Predictions of a model fitted to DFT for possibly hypothetical materials.

According to ML-DFT-r2SCAN, the neutral Ni vacancy in Ti6Ni17Ge4Si3 in I4mm, no. 107 (Ni-rich) has a defect formation enthalpy ΔHf of 0.23 eV.